TiSe on SiGe(001) was studied in ML-r2SCAN with HSE06 band edges (remark: this method failed a lab check), where its electron barrier equals 0.76 eV. 1L GaS on an Al (111) electrode was studied in ML-r2SCAN+rVV10, where its unrelaxed work of separation equals 0.30 J/m². amorphous Sb47Fe34Ge19 oxide was studied in ML-r2SCAN with HSE06's shift (remark: a learned potential made the glass; this method failed a lab check), where its estimated Tauc gap equals 3.35 eV. Bi12 S20 V1 (#197) was studied in ML-HSE06, where its estimated band gap equals 1.09 eV. Within ML-r2SCAN, the Ti$_2$Ga–Cd$_2$SeTe (001) interface is found to have an interface energy of 0.17 J/m². Within ML-r2SCAN+rVV10, monolayer ZrNCl on Bi(0001) is found to have a unrelaxed work of separation of 0.21 J/m². Within ML-r2SCAN+rVV10, C$_{14}$H$_{18}$ClYO$_3$ (#2) is found to have a hole mass of 9.3 m_e. Within ML-r2SCAN+rVV10, Sb (0001)/Si-terminated V$_3$Si (111) (remark: this method failed a lab check) is found to have a work of separation of 1.90 J/m².